Values estimated by a neural network for materials that may not exist (not calculations):

trigonal F6Hg3P in P-31m, #162 | ML-r2SCAN+rVV10 | R(450 nm): 37.3 %
trigonal B18CaW5 in P3m1, #156 | ML-r²SCAN | R(450 nm): 40.8 %
Ce3Y9MnPd3S4 in Pc | ML-r2SCAN+rVV10 | R(450 nm): 36.7 %
tetragonal Fe9Mg3Rh2Zr2 in P4/nmm, #129 | ML-r²SCAN | R(450 nm): 53.0 %